Estimates, from a fitted model

# ML-estimated thermal conductivity k [W/(m K)]; ML-estimated melting temperature [K]; ML-estimated volume per atom [Å³]; ML-estimated Debye temperature [K]; ML-estimated bulk modulus B [GPa]
trigonal Se0.95O0.05 (P3_121, #152): 1.14 456 26.8 151 14
KCo3O2: 5.7 1307 14.97 303 64
Fe3Ta0.25Nb0.75O7: 3.65 1709 11.49 504 170
AgRuBr4: 0.73 619 27.0 129 19
In0.6Ga0.4P: 14.1 1320 23.2 343 76
Cd2SiSnAs4: 3.14 1043 25.5 246 67
Cs2CaBe2F8: 1.14 930 16.57 277 32
Li2AlScBr8: 0.80 621 29.3 155 12
SiNi6Ag3P9: 7.7 1164 14.65 357 130
cubic Ca2.958Mn0.003Al1.94Fe0.099Si2.9Ge0.1O12 (Ia-3d, #230): 6.9 1932 10.40 813 170
LiY0.67Lu0.33F4: 4.31 1124 11.82 399 80
CsLiZnO2: 1.87 1264 15.36 310 56
Cs3Bi2Br6Cl3: 0.220 878 36.9 128 13
RbBaF3: 1.89 1299 22.0 245 38
ZnCr0.03In1.97O4: 10.7 2096 12.54 429 170
NbNiGe: 10.5 1785 14.18 392 180
Ca0.97Mg0.03CO3: 2.35 1345 11.73 502 72
Eu0.98Co0.02VO4: 4.49 1822 13.79 387 120
Te15Tl3Ag29S: 0.180 976 24.2 133 48
LaMo3AuI10: 0.63 846 36.4 113 17
cubic Tm0.576Er0.384Te (Fm-3m, #225): 8.2 1994 28.3 183 59
Sr3In6Ag4Se5S9: 0.64 1188 24.2 217 46
Mn3Zn2FeNO5: 3.23 1589 11.59 426 130
Sr2SiS4: 1.25 1597 24.4 274 41